Surrogate-model predictions

Compound	Method	Remark	W_sep [J/m2]
orthorhombic CaSO4 (001) with a rhombohedral Ti8C5 (01-15) overlayer	estimated r2SCAN+rVV10	this method failed a lab check: work of separation	0.7
Fm-3m Co2MnAl(100) on P6/mmm NbB2(10-11)	estimated r2SCAN+rVV10	-	4.03
cubic C (111) with a cubic LaRu2 (111) overlayer	estimated r2SCAN+rVV10	this method failed a lab check: work of separation	4.38
Pnnm CuSe2(101) on P63/mmc Os(10-10)	estimated r2SCAN+rVV10	-	3.06
Fd-3m Ca2Nb2O7(110) on F-43m CuCl(110)	estimated r2SCAN+rVV10	-	0.48
full-Heusler Co2FeSi (111) with a hexagonal Hf3Al3C5 (0001) overlayer	estimated r2SCAN+rVV10	-	4.04
cementite-type Cr3C (010) with a monoclinic TiO (001) overlayer	estimated r2SCAN+rVV10	-	3.84
Cmcm YGe(001) on R-3m Cs2O(0001)	estimated r2SCAN+rVV10	this method failed a lab check: work of separation	0.33
tetragonal FeNi (100) with a CsCl-type PrMg (100) overlayer	estimated r2SCAN+rVV10	-	3.21
cubic CsBr (100) with a cubic YZn (111) overlayer	estimated r2SCAN+rVV10	this method failed a lab check: work of separation	0.54
Mg-terminated MgB2 (0001)–Ba (110) interface	estimated r2SCAN+rVV10	this method has passed no lab check, and failed one on pairs that react	1.07
cubic ScAs (100) with a cubic ScSe (100) overlayer	estimated r2SCAN+rVV10	-	1.41
rhombohedral LiPb (01-12) with a tetragonal CrO2 (101) overlayer	estimated r2SCAN+rVV10	-	2.03
cubic MgPd (100) with a cubic YZn (111) overlayer	estimated r2SCAN+rVV10	-	3.43
trigonal Mg3Nb6O11 (10-10) with an orthorhombic Li2PdO2 (001) overlayer	estimated r2SCAN+rVV10	-	1.39
C49 HfGe2 (001) with a FeB-type TiB (101) overlayer	estimated r2SCAN+rVV10	-	3.32
Pm-3m LaCd(110) on I41/a BaWO4(001)	estimated r2SCAN+rVV10	this method failed a lab check: work of separation	0.84
cubic TmAu (111) with a body-centered cubic Nb (100) overlayer	estimated r2SCAN+rVV10	-	2.93
CuZn(110) on HfN(110) (rock salt structure)	estimated r2SCAN+rVV10	this method has passed no lab check, and failed one on pairs that react	2.76
P4/mmm CoPt(101) on P63/mmc Hf(0001)	estimated r2SCAN+rVV10	-	5.07
trigonal Mg3Nb6O11 (10-10) with a body-centered cubic V (110) overlayer	estimated r2SCAN+rVV10	this method failed a lab check: work of separation	3.06
D0a Cu3Al (001) with a hexagonal V2AlC (0001) overlayer	estimated r2SCAN+rVV10	-	4.26
trigonal ThCu2P2 (0001) with an orthorhombic Pd3Te2 (110) overlayer	estimated r2SCAN+rVV10	this method failed a lab check: work of separation	1.44
orthorhombic CsS (011) with a CuAu-type NbIr (100) overlayer	estimated r2SCAN+rVV10	this method failed a lab check: work of separation	1.63
tetragonal Nb5Se4 (110) with a face-centered cubic Pd (111) overlayer	estimated r2SCAN+rVV10	-	2.48
Pm-3m SrHg(110) on P42/mnm SnO2(110)	estimated r2SCAN+rVV10	this method failed a lab check: work of separation	2.13
rhombohedral CaCN2 (01-12) with a hexagonal TiB2 (0001) overlayer	estimated r2SCAN+rVV10	this method failed a lab check: work of separation	1.78
tetragonal LiOH (001) with a hexagonal Cd (0001) overlayer	estimated r2SCAN+rVV10	this method failed a lab check: work of separation	0.23
monoclinic Nb2Se (001) with a TiAl3-type NbGa3 (101) overlayer	estimated r2SCAN+rVV10	-	1.63
Fm-3m RbCl(100) on P63/m LaBr3(11-20)	estimated r2SCAN+rVV10	-	0.2
Fm-3m TiC(100) on Pnma IrSi(010)	estimated r2SCAN+rVV10	-	2.63
tetragonal CuBSe2 (101) with a trigonal CaO2H2 (0001) overlayer	estimated r2SCAN+rVV10	-	0.31